Machine-learning estimates, not calculations

formula & space group & system & method & remark & result \\
\hline
germanium & - & complex of an interstitial Be atom and Sn on the Ge sublattice at nearest-neighbour separation & surrogate HSE06 & shallow levels aren't counted & position of the +2/0 level above the VBM 0.33 eV \\
alpha-CaF2 & - & C_Ca-Se_F complex & surrogate HSE06 & - & fixed-charge binding energy for C_Ca(0) + Se_F(-1) → C_Ca–Se_F(-1) 2.47 eV \\
rutile SnO2 & P42/mnm & Na_Sn-Si_Sn pair & ML-estimated HSE06 & - & binding energy of the -1 complex 1.11 eV \\
low quartz (SiO2) & - & Ga on Si's site next to interstitial N & ML-HSE06 & - & fixed-charge binding energy for Ga_Si(-1) + N_i(+1) → Ga_Si–N_i(0) 1.82 eV \\
A-type La2O3 & - & Fe at a La site beside As replacing a La atom & ML-HSE06 & - & binding energy when E_F lies at the conduction band's bottom -0.77 eV \\
beta-Si3N4 & - & Ba_Si-Y_Si pair & ML-HSE06 & - & pair binding energy (Ba_Si(+1) + Y_Si(+1) → Ba_Si–Y_Si(+2)) 1.33 eV \\
zinc-blende GaAs & - & Ga on As's site next to Mg on Ga's site & estimated HSE06 & shallow levels aren't counted & thermodynamic 0/-1 level above the valence band 0.54 eV \\
β-Ga2O3 & - & first-neighbour pair formed by F occupying one O site and Ba substituting for Ga & ML-predicted HSE06 & - & binding energy associated with Ba_Ga(0) + F_O(+1) → Ba_Ga–F_O(+1) 0.74 eV \\